Properties predicted by machine learning for materials that may not exist (not calculations)

Co2Fe22O33 (P1) was studied in ML-r²SCAN+U, where its effective mass of electrons equals 6 mₑ. Within ML-HSE, NaV3O8 (Ibam) is found to have a high-frequency dielectric constant of 4.3. K3Nb6P3W6Se4S38 (P-1) was studied in ML-HSEsol (remark: without LO-TO splitting), where its ω_max(Γ) equals 604 cm⁻¹. Mg8ZnAs6 (C222) was studied in ML-HSE, where its predicted VBM–CBM gap equals 1.6 eV.